Machine-learning estimates, not calculations

crystal  space group  system  theory  result
elemental silicon-I  -  (Ag_Si + Zn_Si) complex  ML-estimated hybrid DFT (HSE06)  E_bind (EF at the VBM, positive means attraction) 1.72 eV
alpha-Al2O3  R-3c  interstitial H next to interstitial K  ML-hybrid DFT (HSE06)  E_bind (neutral defects, positive means attraction) 4.12 eV